Within ML-DFT-r2SCAN, copper-zirconium-hafnium-gallium metallic glass (69 at.% Cu, 12 at.% Zr, 10 at.% Hf and 9 at.% Ga) (remark: a learned potential made the glass; the modulus is about 15% above a fully relaxed glass's) is found to have a Young's modulus of 95 GPa.

F replacing O in monoclinic BaCa3Zn6O10 (Cc) was studied in ML-r2SCAN with HSE06 band edges (remark: further charges may be stable), where its (+/0) defect level above the top of the valence band equals 3.4 eV.

Within ML-r2SCAN+rVV10 with HSE06 band edges, the TaSb2(001) [C2/m]/MgSc2S4(100) [Fd-3m] interface (remark: this method failed a lab check) is found to have an electron injection barrier of 0.4 eV.

Within ML-r2SCAN+U+rVV10 and HSE06, FeSiF6·4H2O (P21/c) is found to have an electronic part of the relative permittivity (ε_el) of 2.1.

Within ML-DFT-r2SCAN, a-Si22.9B8.2Al7.8O44N17.1 (remark: a learned potential made the glass) is found to have a static relative permittivity of 5.4.

Within ML-DFT-r2SCAN, an Ag3Zn gate electrode on a-ZrO2, interfacial oxygen 4.5 nm⁻² (remark: a learned potential made the glass) is found to have an unrelaxed interfacial separation energy per unit area of 3.2 J/m².

Within ML-DFT-r2SCAN, the (100) surface of orthorhombic Fe2Mo3O12 is found to have a surface energy per unit area of 0.3 J/m².

Within ML-DFT-r2SCAN, ScCrFe3Al (R3m) is found to have a shear modulus of 77 GPa.

triclinic Nd12Ge5S28 (P1) was studied in ML-r2SCANh, where its ΔE_f equals -1.8 eV per atom.

Within ML-r2SCAN with HSE06 band edges, ZrIr3 on Si(001) (remark: this method failed a lab check) is found to have an electron injection barrier of 0.5 eV.

Within ML-r2SCAN with HSE06's shift, amorphous B86Na14 oxide (remark: a learned potential made the glass; this method failed a lab check) is found to have an estimated E_Tauc of 7.5 eV.

crystalline RuW on amorphous SiO2 was studied in ML-DFT-r2SCAN (remark: a learned potential made the glass; this method failed a lab check), where its effective workfunction Φ_eff equals 4.4 eV.